A fitted model's guesses.

| formula | theory | remark | separation work [J/m^2] |
|---|---|---|---|
| Cmcm TiSi2(010) on Fm-3m VH2(110) | ML-r2SCAN+rVV10 | this method failed a lab check | 3.0 |
| Immm V3B4(001) on P63/m AcCl3(10-10) | ML-r2SCAN+rVV10 | this method failed a lab check | 0.8 |
| F-43m GaP(110) on R-3m RbPrSe2(10-14), fit 3 | ML-r2SCAN+rVV10 | this method failed a lab check | 0.4 |
| OsAl2(101)/Ge(100) junction | ML-r2SCAN+rVV10 | this method failed a lab check | 2.4 |
| SrPd2(110)/B6O(0001) junction, coincidence cell 3 | ML-r2SCAN+rVV10 | this method failed a lab check | 3.1 |
| P-3m1 ZrS2(0001) on Pmn21 Ag3AsS4(010) | ML-r2SCAN+rVV10 | this method failed a lab check | 0.3 |
| CdP2(100)/RuSb2(010) junction | ML-r2SCAN+rVV10 | this method failed a lab check | 0.8 |
| MgB4(100)/WAs2(0001) (P63/mmc) junction, coincidence cell 2 | ML-r2SCAN+rVV10 | this method failed a lab check | 1.0 |
| Fm-3m BaF2(111) on P3121 Te(10-10) | ML-r2SCAN+rVV10 | this method failed a lab check | 0.2 |
| SrTiO3(100)/Rb2S5(001) junction | ML-r2SCAN+rVV10 | this method failed a lab check | 0.5 |
| Fm-3m Pd(100) on P42/mnm MgF2(110) | ML-r2SCAN+rVV10 | this method failed a lab check | 0.6 |
| SrWO4(001)/tetragonal HfO2(100) junction | ML-r2SCAN+rVV10 | this method failed a lab check | 1.3 |
| Si3Ge(112) [diamond structure (110)]/HfSiO4(100) junction | ML-r2SCAN+rVV10 | this method failed a lab check | 1.2 |
| SrPd5(10-10)/cubic TaN(100) junction | ML-r2SCAN+rVV10 | this method failed a lab check | 2.9 |
| P-6m2 NbN(10-10) on I4/mmm ZrH2(101), fit 2 | ML-r2SCAN+rVV10 | this method failed a lab check | 2.5 |
| Pm-3m TmIn3(100) on P21/c TaON(11-1) | ML-r2SCAN+rVV10 | this method failed a lab check | 1.8 |
| Ta2N(10-10)/Pb2ZrTiO6(100) [perovskite (110)] junction | ML-r2SCAN+rVV10 | this method failed a lab check | 3.1 |
| hexagonal CdSe(0001)A/Bi2Al4O9(001) junction | ML-r2SCAN+rVV10 | this method failed a lab check | 0.6 |
| P63/mmc Ru(0001) on Pnma BeAl2O4(100) | ML-r2SCAN+rVV10 | this method failed a lab check | 1.8 |
| YGa2(10-11)/PrScO3(100) junction | ML-r2SCAN+rVV10 | this method failed a lab check | 1.4 |
| Cs2GeF6(111)/CuAlSe2(110) junction | ML-r2SCAN+rVV10 | this method failed a lab check | 0.2 |
| Fm-3m ZrN(100) on P42/mnm GeO2(110) | ML-r2SCAN+rVV10 | this method failed a lab check | 2.0 |
| P63/mmc MoSe2(0001) on Fm-3m TaC(100) | ML-r2SCAN+rVV10 | this method failed a lab check | 0.7 |
| rhombohedral GeTe(11-20)/La2Si2O7(001) junction, coincidence cell 3 | ML-r2SCAN+rVV10 | this method failed a lab check | 0.6 |
| PtAl(100)/Si(100) junction | ML-r2SCAN+rVV10 | this method failed a lab check | 2.4 |
| GeS(100)/TlI(010) junction | ML-r2SCAN+rVV10 | this method failed a lab check | 0.3 |
| Cu(100)/AcOCl(001) junction | ML-r2SCAN+rVV10 | this method failed a lab check | 0.5 |
| Hf5Al3N(0001)/ScB2(10-11) junction | ML-r2SCAN+rVV10 | this method failed a lab check | 3.4 |
| I-42d AgGaTe2(101) on Pca21 SnO2(110) | ML-r2SCAN+rVV10 | this method failed a lab check | 1.0 |
| Co2FeAl(111)/CaO2(001) junction | ML-r2SCAN+rVV10 | this method failed a lab check | 5.6 |
| Pnma SrTa2O6(001) on I-42d CuGaS2(110) | ML-r2SCAN+rVV10 | this method failed a lab check | 0.8 |
| Pt(111)/PbS(100) junction | ML-r2SCAN+rVV10 | this method failed a lab check | 1.6 |